ML estimates for materials that may not exist

When amorphous SiO2/HfO2 with an oxide layer of 75% Tm and 25% W is calculated with ML-DFT-r2SCAN (remark: a learned potential made the glass; this method failed a lab check; the HfO2 is largely crystalline), the threshold voltage shift ΔV$_{th}$ is -0.142 V.